At the ML-DFT (r2SCAN) level, Ca$_3$Cu$_4$LiPd$_4$ (P$\bar{4}$2m, tetragonal) shows a reflectance at a wavelength of 450 nm of 48.2 %.

According to ML-DFT (r2SCAN), Ba$_4$Cu$_4$O$_{19}$Sn$_4$Sr$_4$ (P$\bar{6}$m2, hexagonal) has a reflectance at a wavelength of 450 nm of 12.2 %.

According to ML-DFT (r2SCAN), Ge$_{20}$Ti$_2$Yb (Fd$\bar{3}$m, cubic) has a reflectance at a wavelength of 450 nm of 53.2 %.

At the ML-DFT (r2SCAN) level, TiV$_{14}$W (Amm2, orthorhombic) shows a reflectance at a wavelength of 450 nm of 52.9 %.

At the ML-DFT (r2SCAN) level, S$_7$Ti$_3$V$_2$ (P4$_3$32, cubic) shows a reflectance at a wavelength of 450 nm of 30.6 %.

At the ML-DFT (r2SCAN) level, Ca$_2$InRh$_4$S$_3$ (P$\bar{4}$m2, tetragonal) shows a reflectance at a wavelength of 450 nm of 44.3 %.

At the ML-DFT (r2SCAN) level, CrGa$_2$MnPt$_4$ (R$\bar{3}$m, rhombohedral) shows a reflectance at a wavelength of 450 nm of 47.1 %.

According to ML-DFT (r2SCAN), Al$_2$Ca$_3$Ni$_4$ (C2/m, monoclinic) has a reflectance at a wavelength of 450 nm of 52.5 %.